Estimates, from a fitted model

# ML-estimated melting temperature T_m [K]; ML-estimated bulk modulus K [GPa]
NbMn₀.₈Cr₁.₂ 1933, 190
Cs₂BaDyBr₇ 1066, 15
Cs3LuI6 986, 11
Tl₂PdBr₄ 610, 13
Al₂FeS₄ 1482, 59
Cd3NiI8 737, 19
YbH3 997, 56
SnTe₂ 842, 29
tetragonal TlTe₂I₅ [I4/mcm, tetragonal] 548, 14
Sr2TeO5 1945, 110
CePt₃Nb 1864, 160
CrAg₂Br₃Cl₂ 694, 23
FePtGe 1179, 170
KNaO 1044, 40
HfTi2 1864, 100
BaSb 1451, 31